# Output of a DFT surrogate

* Ca₂Pd₇ in P6₃/mmc: ML-r2SCAN meta-GGA interband ε2 (0.75 eV) 49.0
* LaGaGeSi in I41/amd: ML-r2SCAN meta-GGA interband ε2 (0.75 eV) 57